# A fitted model's guesses for real and hypothetical materials (not calculations)

When AcZnIO₆ (P312, trigonal) is calculated with ML-r2SCAN meta-GGA, the estimated band gap is 2.92 eV.
We ran ML-HSE06 with spin–orbit coupling on the interface of AlₓGa₁₋ₓN (x = 0.8125) with InₓAl₁₋ₓN (x = 0.125) (substrate: Mg₀.₀₆₂₅Zn₀.₉₃₇₅O(0001)) (remark: this method failed a lab check) and found that its VBO (Al₀.₈₁₂₅Ga₀.₁₈₇₅N − In₀.₁₂₅Al₀.₈₇₅N) is 0.04 eV.
When amorphous SiO2/HfO2 with an oxide layer of 75% Ac and 25% Ca is calculated with ML-r2SCAN meta-GGA (remark: a learned potential made the glass; this method failed a lab check; the HfO2 is largely crystalline), the threshold voltage shift ΔV_th is -0.688 V.
When monolayer GaTe supported on ZrSiS is calculated with ML-r2SCAN+rVV10, the energy per unit area to separate the interface into unrelaxed slabs is 0.29 J/m^2.
We ran ML-r2SCAN+rVV10 on amorphous Zn67Ni26In7 oxide (remark: a learned potential made the glass) and found that its elastic modulus is 91 GPa.
When the Ni host with H solute at T = 450 K is calculated with ML-r2SCAN meta-GGA, the free energy of grain boundary segregation is -0.31 eV.
When W₆PCl₁₇ (I4₁/acd, tetragonal) is calculated with ML-r2SCAN+rVV10, the effective hole mass is 17.3 m_0.
When Ra₂ScSbO₆ (Imm2, orthorhombic) is calculated with ML-r2SCAN meta-GGA, the enthalpy of formation is -2.83 eV per atom.
When RbNa₂PS₄ (P4̄2₁c, tetragonal) is calculated with ML-r2SCAN+rVV10, the modulus of rigidity (G) is 10.9 GPa.
We ran ML-r2SCAN meta-GGA on YBi₂O₄I (P4/mmm, tetragonal) (remark: without LO-TO splitting) and found that its highest Γ-point phonon frequency is 532 cm⁻¹.
When a-SiO₂/(Ba,Ac)O_x/a-HfO₂ (Ba:Ac = 75:25 in the interlayer) is calculated with ML-r2SCAN meta-GGA (remark: a learned potential made the glass; this method failed a lab check; the HfO2 is largely crystalline), the threshold voltage shift ΔV_th is -1.189 V.
We ran ML-r2SCAN meta-GGA on a dilute Cu solute in V (I41/amd) and found that its solution energy referenced to the solute's elemental chemical potential is 0.21 eV.
We ran ML-r2SCAN+rVV10 with HSE06 band edges on a P3̄m1 MgCl₂(0001)/P4mm PbTiO₃(100) stack and found that its VBO (MgCl₂ − PbTiO₃) is -3.08 eV.
When the (110) face of Co₂As (dicobalt arsenide) (Fm3̄m, cubic) is calculated with ML-RPBE, the E_ads(O) from RPBE is -0.18 eV.
We ran ML-r2SCAN meta-GGA on amorphous SiO2/HfO2 with an oxide layer of 50% Gd and 50% In, at 3.6×10¹⁴ cations/cm² (remark: a learned potential made the glass; this method failed a lab check; the HfO2 is largely crystalline) and found that its threshold voltage shift ΔV_th is -0.289 V.
When the interface of LaAlₓY₁₋ₓO₃ (x = 0.5) with BaGeO₃ (substrate: BaZr₀.₇₅Sn₀.₂₅O₃(001)) is calculated with an ML model of a dielectric-dependent hybrid with spin–orbit coupling (remark: this method failed a lab check), the VBO (LaAl₀.₅Y₀.₅O₃ − BaGeO₃) is -0.22 eV.